# ML estimates for materials that may not exist

ML-r2SCAN+rVV10 predicts that P3121 Te(10-10) on I-42d CuGaSe2(101) (remark: this method failed a lab check) has an ideal work of separation of 0.3 J m⁻².

ML-r2SCAN+rVV10 gives Pb(111) on C(110) (diamond structure) (remark: this method failed a lab check) an ideal work of separation of 2.0 J m⁻².

ML-r2SCAN+rVV10 predicts that amorphous Ti62Ta38 oxide (remark: a learned potential made the glass) has a mass per unit volume of 5.6 g cm⁻³.

ML-r2SCAN+rVV10 gives the (101̄4) facet of Nb₅N₄ (space group R3̄m) an E_vac − E_F of 3.3 eV.

ML-r2SCAN gives YIrNiIn (space group F4̄3m) a bulk modulus of 139 GPa.

ML-HSE06 + SOC gives Al0.375Ga0.625As0.6875P0.3125/Zn0.375Cd0.25Mg0.375S on In0.25Ga0.75As(001) (remark: this method failed a lab check) a valence band step from Zn₀.₃₇₅Cd₀.₂₅Mg₀.₃₇₅S to Al₀.₃₇₅Ga₀.₆₂₅As₀.₆₈₇₅P₀.₃₁₂₅ of 1.6 eV.

ML-r2SCAN predicts that the (001) facet of YSiB₂O₅N (space group P1̄) has a VBM depth below vacuum of 6.5 eV.

ML-r2SCAN predicts that PrPt₃B (space group P4mm) has a room-temperature resistivity of 8 micro-ohm cm.

ML-r2SCAN gives Th9Co2NiPd6 (space group P4mm) a bulk modulus of 100 GPa.

ML-r2SCAN predicts that Y₂MgRh₄As₃ (space group P4̄m2) has a free-carrier plasma frequency of 3.1 eV.

ML-r2SCAN predicts that LaYIn₈RuPt (space group Cmcm) has an E_form of -0.5 eV atom⁻¹.

ML-r2SCAN predicts that Ga and Ca on each other's sites in CaGa4 (space group I4/mmm) (charge: 0) has an energy cost of swapping two nearby atoms of 2.8 eV.

ML-r2SCAN with HSE06's shift predicts that amorphous TiO₂-SrO (molar ratio 71:29) (remark: a learned potential made the glass; this method failed a lab check) has an estimated Tauc bandgap E_g of 4.3 eV.

ML-PBEsol predicts that CaTi2Rh3 (space group P4/mmm) has an E_form of -0.7 eV atom⁻¹.

ML-r2SCAN+rVV10 predicts that Fm-3m SnF3(100) on Pn-3m SiC2N4(100) (remark: this method failed a lab check) has an ideal work of separation of 1.0 J m⁻².

ML-r2SCAN gives C₇H₈N₂O₄ (space group P1̄) an average linear thermal expansivity at T = 300 K of 21 ppm/°C.